# Predictions of a model fitted to DFT for real and hypothetical materials (not simulated directly)

When amorphous Cr77Sr23 oxide is calculated with ML-r2SCAN+rVV10 (remark: a learned potential made the glass), the formation energy E_f is -2.35 eV per atom.